Estimates, from a fitted model

Table. ML-estimated band gap energy [eV].
Mn2CdTeO6: 2.43
Li3Sc4Fe3Se6S6: 1.02
Li2GeSe3 (space group Imm2, No. 44): 2.11
K3AsSe4: 2.10
K2Nd3In2AgSe9: 1.95
Cs5Na6Al11O22: 6.03
H2O3 (space group Fdd2, No. 43): 3.88
La1.8Nd0.2Ga0.33SbS5: 1.82